Output of a DFT surrogate for real and hypothetical materials (not first-principles results).

ML-r2SCAN run on CaPtIn (Pnma) finished: electron-phonon resistivity at 300 K = 18.5 μΩ·cm
ML-r2SCAN run on ScHfN (P-6m2) finished: electron-phonon resistivity at 300 K = 47 μΩ·cm
ML-r2SCAN run on Cr5Si4 (Cmce) finished: electron-phonon resistivity at 300 K = 93 μΩ·cm
ML-r2SCAN run on Li2Fe3 (P-3m1) finished: electron-phonon resistivity at 300 K = 23.9 μΩ·cm